Within ML-r2SCAN, the aluminum zirconium sulfide AlZr₅S₈ in C2/m is found to have a ħω_p of 2.44 eV.